- Ag2SO4(001)/K2PtCl4(111): ML-r²SCAN+rVV10 (remark: this method failed a lab check) work of separation 0.50 J/m²